Surrogate-model predictions

According to ML-estimated r2SCAN+rVV10, a hexagonal Be(0001)/rock-salt HoS(100) stack has a work of separation of 1.59 J m⁻².

According to ML-estimated r2SCAN+rVV10, the LiF(001)/Ca(111) interface (remark: this method failed a lab check: a work of adhesion's change between two substrates) has a work of separation of 0.25 J m⁻².